| compound | functional | remark | n-type barrier height [eV] |
|---|---|---|---|
| Cu(100)/SnO monolayer | ML-r2SCAN+rVV10 with HSE06 band edges | this method failed a lab check | 1.59 |
| monolayer SnS on NiSi2(111) | ML-r2SCAN+rVV10 with HSE06 band edges | this method failed a lab check | 1.02 |
| Ti(10$\bar{1}$0)/BiOBr monolayer | ML-r2SCAN+rVV10 with HSE06 band edges | this method failed a lab check | -0.55 |
| monolayer arsenene on TaN(110) | ML-r2SCAN+rVV10 with HSE06 band edges | this method failed a lab check | 0.92 |
| Os(0001)/SnS$_{2}$ monolayer | ML-r2SCAN+rVV10 with HSE06 band edges | this method failed a lab check | 0.76 |
| V(110)/InSe monolayer | ML-r2SCAN+rVV10 with HSE06 band edges | this method failed a lab check | 0.95 |
| monolayer SnSe on Cd(0001) | ML-r2SCAN+rVV10 with HSE06 band edges | this method failed a lab check | 0.56 |
| Co(10$\bar{1}$0)/PtS$_{2}$ monolayer | ML-r2SCAN+rVV10 with HSE06 band edges | this method failed a lab check | 1.31 |
| TaC(100)/WSSe monolayer (S side down) | ML-r2SCAN+rVV10 with HSE06 band edges | this method failed a lab check | 0.19 |
| monolayer WSSe (S side down) on Ca2N | ML-r2SCAN+rVV10 with HSE06 band edges | this method failed a lab check | 0.49 |
| Co(10$\bar{1}$0)/SnSe monolayer | ML-r2SCAN+rVV10 with HSE06 band edges | this method failed a lab check | 0.52 |
| AuIn$_{2}$(111)/BiOCl monolayer | ML-r2SCAN+rVV10 with HSE06 band edges | this method failed a lab check | -0.29 |
| Pd(100)/SnS monolayer | ML-r2SCAN+rVV10 with HSE06 band edges | this method failed a lab check | 0.84 |
| Y(0001)/HfS$_{2}$ monolayer | ML-r2SCAN+rVV10 with HSE06 band edges | this method failed a lab check | 0.32 |
| Au(111)/PtSe$_{2}$ monolayer | ML-r2SCAN+rVV10 with HSE06 band edges | this method failed a lab check | 0.80 |
| monolayer PbI2 on Cr(110) | ML-r2SCAN+rVV10 with HSE06 band edges | this method failed a lab check | 1.04 |
| Sn(101)/ZrNCl monolayer | ML-r2SCAN+rVV10 with HSE06 band edges | this method failed a lab check | 0.18 |
| Al(111)/HfSe$_{2}$ monolayer | ML-r2SCAN+rVV10 with HSE06 band edges | this method failed a lab check | 0.21 |
| PdTe$_{2}$/SnS monolayer | ML-r2SCAN+rVV10 with HSE06 band edges | this method failed a lab check | 1.31 |
| Sc(0001)/α-In$_{2}$Se$_{3}$ monolayer (tetrahedral In down) | ML-r2SCAN+rVV10 with HSE06 band edges | this method failed a lab check | 0.42 |
| monolayer GaTe on TaC(100) | ML-r2SCAN+rVV10 with HSE06 band edges | this method failed a lab check | 0.29 |
| monolayer MoSi2N4 on Cu(111) | ML-r2SCAN+rVV10 with HSE06 band edges | this method failed a lab check | 0.60 |
| ZrSiSe/MoS$_{2}$ monolayer | ML-r2SCAN+rVV10 with HSE06 band edges | this method failed a lab check | 0.81 |
| Ru(10$\bar{1}$1)/Bi$_{2}$Se$_{3}$ monolayer | ML-r2SCAN+rVV10 with HSE06 band edges | this method failed a lab check | -0.52 |
| Sn(100)/MoSi$_{2}$N$_{4}$ monolayer | ML-r2SCAN+rVV10 with HSE06 band edges | this method failed a lab check | 0.44 |
| Bi(0001)/SnSe$_{2}$ monolayer | ML-r2SCAN+rVV10 with HSE06 band edges | this method failed a lab check | 0.11 |
| monolayer antimonene on Pd(100) | ML-r2SCAN+rVV10 with HSE06 band edges | this method failed a lab check | 1.02 |
| Re(10$\bar{1}$0)/Bi$_{2}$Te$_{3}$ monolayer | ML-r2SCAN+rVV10 with HSE06 band edges | this method failed a lab check | -0.54 |
| Pd(110)/SnO monolayer | ML-r2SCAN+rVV10 with HSE06 band edges | this method failed a lab check | 2.19 |
| monolayer PtS2 on TaN(100) | ML-r2SCAN+rVV10 with HSE06 band edges | this method failed a lab check | 1.13 |
| Rh(111)/MoSi$_{2}$N$_{4}$ monolayer | ML-r2SCAN+rVV10 with HSE06 band edges | this method failed a lab check | 0.72 |
| 1T-TaS$_{2}$/BiOI monolayer | ML-r2SCAN+rVV10 with HSE06 band edges | this method failed a lab check | 0.45 |